P4₂/mnm ruthenium dioxide (110)/P3₁21 gallium arsenate (0001) interface
functional: ML-r2SCAN+rVV10
remark: this method failed a lab check
work of separation: 1.0 J/m^2

KTa0.5Nb0.5O3/K0.5Ag0.5Ta0.75Sb0.25O3 on SrTiO3(001)
functional: an ML model of a dielectric-dependent hybrid+SOC
remark: this method failed a lab check
band offset CBM(K₀.₅Ag₀.₅Ta₀.₇₅Sb₀.₂₅O₃) − CBM(KTa₀.₅Nb₀.₅O₃): 0.7 eV

CaNdO(ScO₃) (Pnma, orthorhombic)
functional: ML-r2SCAN
remark: without LO-TO splitting
highest phonon wavenumber at q = 0 (without LO–TO splitting): 680 1/cm

a-La₀.₈Nb₀.₂Se₁.₇/1L tungsten disulfide
functional: ML-r2SCAN with hybrid band edges
remark: a learned potential made the glass; this method failed a lab check
conduction-band offset ΔEc (La₀.₈Nb₀.₂Se₁.₇ relative to WS₂): 1.5 eV

amorphous SiO2/HfO2 with an oxide layer of 75% B and 25% Pa
functional: ML-r2SCAN
remark: a learned potential made the glass; this method failed a lab check; the HfO2 is largely crystalline
ΔVT: -0.22 V

titanium disulfide contact to 1L platinum ditelluride
functional: ML-r2SCAN+rVV10
energy per unit area to separate the interface into unrelaxed slabs: 0.3 J/m^2

CrMnRuGe (Amm2, orthorhombic)
functional: ML-r2SCAN, from the Fermi surface
average plasma frequency ωp: 2.9 eV

Ti₄La₃ (R3̄, rhombohedral), (112̄0)-oriented surface
functional: ML-r2SCAN
work function Φ: 2.8 eV